Surrogate-model predictions

When Pm-3m AuZn(111) on a Pm-3m FeNi3(111) substrate is calculated with surrogate r²SCAN+rVV10, the work per unit area to separate the interface into two free surfaces is 3.1 J/m^2.

We ran surrogate r²SCAN+rVV10 on P2_13 RhSi(100) on a Fd-3m LiZn(100) substrate and found that its work per unit area to separate the interface into two free surfaces is 2.2 J/m^2.

When P63/mmc AuSn(10-11) on Fm-3m LaS(100) is calculated with surrogate r²SCAN+rVV10, the work per unit area to separate the interface into two free surfaces is 1.5 J/m^2.

When Fm-3m TbTe(100) on P-3m1 Li2CeP2(0001) is calculated with surrogate r²SCAN+rVV10 (remark: this method failed a lab check: work of separation), the work per unit area to separate the interface into two free surfaces is 0.5 J/m^2.

When diamond-type C(111) with a Pd(001) overlayer is calculated with surrogate r²SCAN+rVV10 (remark: this method failed its lab check), the reversible work per unit area to separate the interface into two free surfaces is 2.2 J/m^2.

We ran surrogate r²SCAN+rVV10 on Im-3m Cr(110) on Pm-3n W(100) and found that its work per unit area to separate the interface into two free surfaces is 5 J/m^2.

When Pm-3m MgAu(111) on a Pnma Ru2Si(001) substrate is calculated with surrogate r²SCAN+rVV10, the work per unit area to separate the interface into two free surfaces is 2.8 J/m^2.

We ran surrogate r²SCAN+rVV10 on R-3m RbTbSe2(10-11) on P-3m1 SrZn2P2(10-11) and found that its work per unit area to separate the interface into two free surfaces is 0.5 J/m^2.

We ran surrogate r²SCAN+rVV10 on Fm-3m Ni(111) on a Pm-3m HoTl(111) substrate and found that its work per unit area to separate the interface into two free surfaces is 2.9 J/m^2.

We ran surrogate r²SCAN+rVV10 on P6_3/mmc Li3P(0001) on a P6_3/mmc WS2(0001) substrate and found that its work per unit area to separate the interface into two free surfaces is 0.4 J/m^2.

When P4_2/mnm TaO2(110) on a Pm-3m TmAu(100) substrate is calculated with surrogate r²SCAN+rVV10, the work per unit area to separate the interface into two free surfaces is 2.9 J/m^2.

We ran surrogate r²SCAN+rVV10 on P6_3/mmc Cr2AlC(0001) on a R-3c AlF3(0001) substrate (remark: this method failed a lab check: work of separation) and found that its work per unit area to separate the interface into two free surfaces is 0.9 J/m^2.

When P4/mbm Ta3B2(100) on a Pnma ZrPtGe(001) substrate is calculated with surrogate r²SCAN+rVV10, the work per unit area to separate the interface into two free surfaces is 3.7 J/m^2.

We ran surrogate r²SCAN+rVV10 on P6_3/mmc WS2(0001) on a Pbam Bi2Al4O9(100) substrate and found that its work per unit area to separate the interface into two free surfaces is 0.2 J/m^2.

We ran surrogate r²SCAN+rVV10 on P-42_1c Pd4Se(001) on a F-43m BN(100) substrate (remark: this method failed a lab check: work of separation) and found that its work per unit area to separate the interface into two free surfaces is 3.8 J/m^2.

We ran surrogate r²SCAN+rVV10 on P2_13 PtAl(100) on a P-1 Ca2V2O7(100) substrate (remark: this method failed a lab check: work of separation) and found that its work per unit area to separate the interface into two free surfaces is 1.3 J/m^2.

We ran surrogate r²SCAN+rVV10 on Pm-3m YbHg(100) on a Pm-3n V3Si(100) substrate and found that its work per unit area to separate the interface into two free surfaces is 2.4 J/m^2.

When P4/mmm MnIr(112) on F-43m SiC(110) is calculated with surrogate r²SCAN+rVV10 (remark: this method failed a lab check: work of separation), the work per unit area to separate the interface into two free surfaces is 3.4 J/m^2.

We ran surrogate r²SCAN+rVV10 on P6_3/m Nb3Te4(10-10) on a C2/c SrSiO3(11-1) substrate (remark: this method failed a lab check: work of separation) and found that its work per unit area to separate the interface into two free surfaces is 0.8 J/m^2.

We ran surrogate r²SCAN+rVV10 on I-42d AgInTe2(110) on a Fm-3m Mg2Si(110) substrate and found that its work per unit area to separate the interface into two free surfaces is 1.4 J/m^2.

We ran surrogate r²SCAN+rVV10 on P6_3/mmc Zn(0001) on a P6_3/mcm Zr5Si3(0001) substrate and found that its work per unit area to separate the interface into two free surfaces is 2.8 J/m^2.

When C2/m Gd3BiO3(20-1) on a P-3m1 Nd2O3(0001) substrate is calculated with surrogate r²SCAN+rVV10, the work per unit area to separate the interface into two free surfaces is 1.3 J/m^2.

We ran surrogate r²SCAN+rVV10 on P6_3/mmc Ti2GaN(0001) on a Pna2_1 BeSiN2(010) substrate (remark: this method failed a lab check: work of separation) and found that its work per unit area to separate the interface into two free surfaces is 3.5 J/m^2.

We ran surrogate r²SCAN+rVV10 on Si-terminated V3Si(111) with a Ba(110) overlayer (remark: this method has passed no lab check, and failed one on pairs that react) and found that its reversible work per unit area to separate the interface into two free surfaces is 1.8 J/m^2.

When Im-3m W(100) on a Pnnm In4Te3(010) substrate is calculated with surrogate r²SCAN+rVV10 (remark: this method failed a lab check: work of separation), the work per unit area to separate the interface into two free surfaces is 1.6 J/m^2.

When Ibam Ba2ZnBi2(010) on a P3_221 SiO2(01-11) substrate is calculated with surrogate r²SCAN+rVV10, the work per unit area to separate the interface into two free surfaces is 1 J/m^2.

When Fm-3m YSe(100) on a Pm-3m TlBr(110) substrate is calculated with surrogate r²SCAN+rVV10 (remark: this method failed a lab check: work of separation), the work per unit area to separate the interface into two free surfaces is 0.5 J/m^2.

When P6_3/mmc GaSe(0001) on a R-3c GaF3(0001) substrate is calculated with surrogate r²SCAN+rVV10, the work per unit area to separate the interface into two free surfaces is 0.2 J/m^2.

When P-3m1 TiTe2(0001) on R-3m TlSbTe2(10-14) is calculated with surrogate r²SCAN+rVV10 (remark: this method failed a lab check: work of separation), the work per unit area to separate the interface into two free surfaces is 0.3 J/m^2.

We ran surrogate r²SCAN+rVV10 on P4_2/mnm TiO2(100) on a P6_3/mmc LiO(11-20) substrate and found that its work per unit area to separate the interface into two free surfaces is 1.3 J/m^2.

We ran surrogate r²SCAN+rVV10 on R-3m SrZrN2(10-14) on Fm-3m Rb2TeCl6(110) and found that its work per unit area to separate the interface into two free surfaces is 0.7 J/m^2.

We ran surrogate r²SCAN+rVV10 on P6/mmm AlB2(10-11) on a R-3m RbDyO2(10-11) substrate (remark: this method failed a lab check: work of separation) and found that its work per unit area to separate the interface into two free surfaces is 0.6 J/m^2.